Machine-learning estimates for materials that may not exist

orthorhombic BiSc6S4 (Cmcm)
functional: ML-r²SCAN+rVV10
modulus of rigidity (G): 44.5 GPa

orthorhombic BaHfAg4 (Cmmm), Ag/Hf site exchange, charge: 0
functional: ML-r2SCAN
antisite pair formation energy (nearby sites): 1.04 eV

melt-quenched amorphous Mg10As6S84 (at.%)
functional: ML-HSE06
remark: a learned potential made the glass
predicted band gap excluding tail states: 2.89 eV

Ta3N5(110) with a Pb(111) overlayer
functional: ML-r²SCAN+rVV10 with HSE06 band edges
n-type barrier height: 0.28 eV